README: all listed values are machine-learned estimates of what the stated method would give and should not be cited as calculations or measurements. Some random noise has been added.

If estimated HSE is used for a pair made of a Pt interstitial defect and a Pd interstitial defect in rhombohedral lanthanum aluminate (R-3c), the resulting binding energy of the complex for neutral pair from neutral constituents (isolated defects minus complex) is about 0.9 eV.
The value we adopt for the estimated HSE Eb (energy released on pairing) for neutral defects of a Ta interstitial defect neighboring a Si substitutional on Ti in anatase (titania) is 0.64 eV.
If you need the E$_{bind}$ for neutral defects (positive means attraction) for As on F's site next to interstitial S in CaF2 (Fm-3m), estimated HSE gives 4.07 eV.
[estimated HSE] The pair binding strength (energy by which the neutral pair lies below its separate neutral constituents) for the nearest-neighbour configuration of a vacant Se site and the Sc_Mo substitutional defect in ML MoSe2 is 1.9 eV.
The predicted pairing energy (energy cost of separating the pair) for neutral pair from neutral constituents for an indium vacancy complexed with a strontium atom occupying a zinc lattice site (V$_{\mathrm{In}}$–Sr$_{\mathrm{Zn}}$) in GaInO$_4$Zn (P2/m, no. 10, modeled as an ordered alloy), using estimated HSE, is about 0.1 eV.
